* Cu2CdSiTe4 [I-42m], Be on Si's site: ML-HSE06 (remark: further charges may be stable) (1-/0) CTL above the VBM 0.10 eV
* PtAuAsS2 [Cmc21], substitutional Ni on the Au site (NiAu): ML-HSE06 (remark: further charges may be stable) (1-/0) CTL above the VBM 0.45 eV
* Mg15SnSe8S8 [Fmm2], Mg vacancy (VMg): ML-HSE06 (remark: further charges may be stable) (1-/0) CTL above the VBM 0.59 eV
* AgPF6 [R-3m], F vacancy (VF): ML-r2SCAN with HSE06 band edges (remark: further charges may be stable) (1-/0) CTL above the VBM 3.43 eV
* MgZnGe2As4 [I-4], Mg antisite on the Ge site (MgGe): ML-HSE06 (remark: further charges may be stable) (1-/0) CTL above the VBM 0.05 eV
* AgMg2GaS4 [I-42m], substitutional Cl on the S site (ClS): ML-r2SCAN with HSE06 band edges (remark: further charges may be stable) (1-/0) CTL above the VBM 2.85 eV
* Ca4SiN4 [P21/c], substitutional B on the Si site (BSi): ML-r2SCAN with HSE06 band edges (remark: further charges may be stable) (1-/0) CTL above the VBM 1.06 eV
* CsHoCdTe3 [Cmcm], substitutional Mg on the Ho site (MgHo): ML-HSE06 (remark: further charges may be stable; 4f levels left out) (1-/0) CTL above the VBM 0.25 eV
* LiCuAlBS4 [Pc], Li vacancy (VLi): ML-DD-RSH-CAM (remark: further charges may be stable) (1-/0) CTL above the VBM 0.82 eV
* C6H9Br2IN2 [P-1], N vacancy (VN): ML-r2SCAN+rVV10 with HSE06 band edges (remark: further charges may be stable) (1-/0) CTL above the VBM 1.91 eV
* Rb3GaF6 [P2/c], F vacancy: ML-r2SCAN with HSE06 band edges (remark: further charges may be stable) (1-/0) CTL above the VBM 6.61 eV
* Al4TiO8 [C2/m], substitutional Cr on the Ti site (CrTi): ML-HSE06 (remark: further charges may be stable) (1-/0) CTL above the VBM 1.99 eV
* Cu2ZnSiS4 [I-42m], substitutional Li on the Zn site (LiZn): ML-HSE06 (remark: further charges may be stable) (1-/0) CTL above the VBM 0.13 eV
* Ag2SnZnTe4 [Pmn21], Ag vacancy: ML-r2SCAN with HSE06 band edges (remark: further charges may be stable) (1-/0) CTL above the VBM 0.04 eV
* Tm2Si2O7 [C2/m], interstitial O: ML-DD-RSH-CAM (remark: further charges may be stable; 4f levels left out) (1-/0) CTL above the VBM 4.40 eV
* BaMgO2 [Cmcm], Hf on Ba's site: ML-r2SCAN with HSE06 band edges (remark: further charges may be stable) (1-/0) CTL above the VBM 4.63 eV